Estimated by a model fitted to DFT

We ran estimated r2SCAN+rVV10 on a film of cubic tantalum(111) on cubic lanthanum monosulfide (100) and found that its work of separation is 2.26 J/m². When a film of cubic strontium chloride (110) on orthorhombic barium metaplumbate (001) is calculated with estimated r2SCAN+rVV10, the work of separation is 0.71 J/m². We ran estimated r2SCAN+rVV10 on P-3m1 La2O2S(0001) on Fm-3m SrF2(111) and found that its work of separation is 1.31 J/m². When I4/mmm NbPd3(101) on F-43m CuI(110) is calculated with estimated r2SCAN+rVV10 (remark: this method failed a lab check: work of separation), the work of separation is 1.83 J/m². We ran estimated r2SCAN+rVV10 on a film of hexagonal zirconium(0001) on cubic LaRu₂(100) and found that its work of separation is 4.02 J/m². We ran estimated r2SCAN+rVV10 on a film of cubic cobalt monosilicide (110) on orthorhombic yttrium fluoride (010) (remark: this method failed a lab check: work of separation) and found that its work of separation is 0.34 J/m². When a film of cubic TiIr₃(111) on tetragonal iridium oxide (101) is calculated with estimated r2SCAN+rVV10, the work of separation is 3.67 J/m². We ran estimated r2SCAN+rVV10 on a film of orthorhombic Ti₆Ge₅(010) on cubic HoMg(100) and found that its work of separation is 2.68 J/m². We ran estimated r2SCAN+rVV10 on a film of cubic NdHg(110) on orthorhombic platinum digermanide (010) and found that its work of separation is 2.09 J/m². We ran estimated r2SCAN+rVV10 on P6/mmm YCo5(11-21) on Pm-3m LaMg(100) and found that its work of separation is 2.87 J/m². We ran estimated r2SCAN+rVV10 on a film of tetragonal tin dioxide (110) on tetragonal manganese(II) fluoride (100) and found that its work of separation is 1.07 J/m². We ran estimated r2SCAN+rVV10 on a film of cubic Ti₃AlC(110) on tetragonal manganese(II) fluoride (100) (remark: this method failed a lab check: work of separation) and found that its work of separation is 2.61 J/m². We ran estimated r2SCAN+rVV10 on a film of orthorhombic Cu₃Al(100) on cubic TiRe(111) and found that its work of separation is 3.89 J/m². We ran estimated r2SCAN+rVV10 on a film of cubic indium phosphide (110) on rhombohedral thallium bismuth sulfide (101̄4) and found that its work of separation is 0.83 J/m². We ran estimated r2SCAN+rVV10 on Fm-3m Ca(110) on Fm-3m Na2S(110) (remark: this method failed a lab check: work of separation) and found that its work of separation is 0.64 J/m². When a film of monoclinic tantalum diantimonide (101̄) on orthorhombic CaPtO₃(010) is calculated with estimated r2SCAN+rVV10 (remark: this method failed a lab check: work of separation), the work of separation is 1.04 J/m². When titanium monosilicide (210) (FeB type) with a rhodium(111) overlayer is calculated with estimated r2SCAN+rVV10 (remark: this method has passed no lab check, and failed one on pairs that react), the work of separation is 4.81 J/m². We ran estimated r2SCAN+rVV10 on lanthanum scandate (010) (orthorhombic perovskite type) with a gold(111) overlayer (remark: this method failed a lab check: a work of adhesion's change between two substrates) and found that its work of separation is 1.14 J/m². When V-terminated vanadium diboride (0001) (aluminium diboride type) with a potassium(110) overlayer is calculated with estimated r2SCAN+rVV10 (remark: this method has passed no lab check, and failed one on pairs that react), the work of separation is 0.82 J/m². We ran estimated r2SCAN+rVV10 on a film of hexagonal yttrium disilicide (112̄0) on cubic gallium phosphide (110) (remark: this method failed a lab check: work of separation) and found that its work of separation is 0.94 J/m². When a film of orthorhombic chrome carbide (100) on monoclinic tricalcium tungstate (001) is calculated with estimated r2SCAN+rVV10 (remark: this method failed a lab check: work of separation), the work of separation is 2.06 J/m². We ran estimated r2SCAN+rVV10 on Fm-3m Pt(111) on R-3m RbNdSe2(10-11) (remark: this method failed a lab check: work of separation) and found that its work of separation is 1.19 J/m². When a film of cubic NdMg₂(111) on monoclinic zinc metasilicate (100) is calculated with estimated r2SCAN+rVV10 (remark: this method failed a lab check: work of separation), the work of separation is 2.51 J/m². When I4/mcm Fe2B(101) on Pnma PdGe(101) is calculated with estimated r2SCAN+rVV10, the work of separation is 3.09 J/m².